Estimates for ideal, clean interfaces

At the estimated r²SCAN+rVV10 level, cubic Nb3Pt(100) on top of cubic Mo3Ga(110) shows a work of separation of 5.16 J m-2.
At the estimated r²SCAN+rVV10 level, tetragonal SnO2(100) on top of rhombohedral TeO3(01-12) shows a work of separation of 1.66 J m-2.
At the estimated r²SCAN+rVV10 level, hexagonal ZnO(11-20) on top of cubic CuBr(110) shows a work of separation of 0.64 J m-2.
At the estimated r²SCAN+rVV10 level, hexagonal Ru(10-10) on top of orthorhombic MgSiN2(010) (remark: this method failed a lab check: work of separation) shows a work of separation of 2.37 J m-2.
At the estimated r²SCAN+rVV10 level, the HfO2(−111) (baddeleyite structure)/Sc(0001) interface (remark: this method failed a lab check: a work of adhesion's change between two substrates) shows a work of separation of 2.24 J m-2.
According to estimated r²SCAN+rVV10, trigonal Ag2F(10-10) on top of cubic VN(100) has a work of separation of 1.87 J m-2.
At the estimated r²SCAN+rVV10 level, Pm-3n Mo3Si(100) on P63/mmc Ti3AlC2(0001) shows a work of separation of 4.32 J m-2.
At the estimated r²SCAN+rVV10 level, cubic MgPd(111) on top of rhombohedral PtTe(0001) shows a work of separation of 1.59 J m-2.
According to estimated r²SCAN+rVV10, hexagonal Zr3Al3C5(0001) on top of rhombohedral Ba3Nb2O8(01-12) (remark: this method failed a lab check: work of separation) has a work of separation of 1.11 J m-2.
At the estimated r²SCAN+rVV10 level, monoclinic NbAs2(20-1) on top of hexagonal WN(0001) shows a work of separation of 3.76 J m-2.
At the estimated r²SCAN+rVV10 level, monoclinic Pt3Si(11-1) on top of orthorhombic PbO(100) (remark: this method failed a lab check: work of separation) shows a work of separation of 0.88 J m-2.
According to estimated r²SCAN+rVV10, trigonal SiTe2(0001) on top of orthorhombic ScAlN2(010) [wurtzite (10-10)] (remark: this method failed a lab check: work of separation) has a work of separation of 0.96 J m-2.
At the estimated r²SCAN+rVV10 level, R-3c AlF3(01-12) on P-3m1 MgI2(0001) shows a work of separation of 0.16 J m-2.
At the estimated r²SCAN+rVV10 level, the LiTaO3(10−10) (lithium niobate structure)/Mo(110) interface (remark: this method failed a lab check: a work of adhesion's change between two substrates) shows a work of separation of 1.74 J m-2.
At the estimated r²SCAN+rVV10 level, Pnma LaYO3(100) on Fm-3m Cs2PbCl6(110) shows a work of separation of 0.88 J m-2.
At the estimated r²SCAN+rVV10 level, orthorhombic Sr2Si(001) on top of tetragonal CaWO4(001) shows a work of separation of 0.73 J m-2.
According to estimated r²SCAN+rVV10, orthorhombic PtGe(011) on top of rhombohedral PtCoO2(0001) has a work of separation of 4.02 J m-2.
According to estimated r²SCAN+rVV10, cubic CoSi(100) on top of cubic ZrRu(100) has a work of separation of 4.03 J m-2.
At the estimated r²SCAN+rVV10 level, rhombohedral Bi2Se3(0001) on top of cubic SnF3(111) shows a work of separation of 0.16 J m-2.
According to estimated r²SCAN+rVV10, R-3m Ti5Al2C3(0001) on P-6m2 LiPd(0001) has a work of separation of 4.46 J m-2.
According to estimated r²SCAN+rVV10, orthorhombic BiGaO3(100) on top of hexagonal GaN(10-10) has a work of separation of 2.18 J m-2.
At the estimated r²SCAN+rVV10 level, the BeAl2O4(100) (olivine structure)/Ir(111) interface (remark: this method failed a lab check: a work of adhesion's change between two substrates) shows a work of separation of 1.54 J m-2.
At the estimated r²SCAN+rVV10 level, hexagonal SrAs(10-10) on top of cubic CsBr(110) shows a work of separation of 0.5 J m-2.
According to estimated r²SCAN+rVV10, Fm-3m Pb(100) on P4132 Nb3Al2C(100) has a work of separation of 2.06 J m-2.
At the estimated r²SCAN+rVV10 level, cubic DyH2(111) on top of tetragonal Ni2B(110) shows a work of separation of 3.05 J m-2.
At the estimated r²SCAN+rVV10 level, orthorhombic CoGe2(110) on top of hexagonal Tm(10-10) shows a work of separation of 3.6 J m-2.
At the estimated r²SCAN+rVV10 level, Im-3m Na(100) on I4/mcm W2B(101) shows a work of separation of 1.4 J m-2.
At the estimated r²SCAN+rVV10 level, Pm-3m Mg3NF3(100) on F-43m TiNiSn(100) shows a work of separation of 1.38 J m-2.
At the estimated r²SCAN+rVV10 level, tetragonal RuO2(100) on top of orthorhombic Rb2ZnCl4(010) (remark: this method failed a lab check: work of separation) shows a work of separation of 0.57 J m-2.
According to estimated r²SCAN+rVV10, P63mc CdS(11-20) on R-3m AgScO2(11-20) has a work of separation of 0.67 J m-2.
At the estimated r²SCAN+rVV10 level, orthorhombic BaPd(010) on top of cubic LiI(111) (remark: this method failed a lab check: work of separation) shows a work of separation of 0.58 J m-2.
At the estimated r²SCAN+rVV10 level, cubic Al(111) on top of tetragonal PdHg(110) shows a work of separation of 2.3 J m-2.